Estimates, from a fitted model

For each compound: ML-estimated thermal conductivity k [W/(m K)]; ML-estimated Debye temperature [kelvin]; ML-estimated coefficient of linear thermal expansion [ppm/°C]; ML-estimated melting point [K]
LiMg0.97Zn0.03P 6.4, 560, 15, 1596
RbGeScSe₄ (P2₁/c, No. 14) 0.96, 180, 19, 1115
Sn₁.₀₀₂Si₃.₀₀₆P₂.₉₂ 6.1, 390, 6.9, 1093
YbCoSb 3.90, 240, 13, 1540
NiBr 10.9, 180, 26, 848
Al₀.₃In₀.₇Cu₀.₅₅Ag₀.₄Te₂ 1.18, 190, 8, 1049
HfAg₂PbO₄ 1.59, 220, 8, 1400
BaSrZnAs₂ 1.22, 240, 15, 1504
Ta₀.₉₂As₀.₉₂P₀.₀₈ 7.7, 390, 7.3, 2275
MgSnAs₂ 5.6, 270, 4.8, 1051
Ag3P 26.3, 200, 20, 953
Dy₀.₂Eu₀.₈O₀.₉₆ 2.00, 340, 14, 2323
RbLaMo₂O₈ 2.35, 290, 13, 1427
Li₂MgO₂ 14.8, 880, 16, 1836
FeGeP₂ 13.1, 470, 9, 1201
Lu₃Ga₅Se₁₂ 1.26, 210, 11, 1298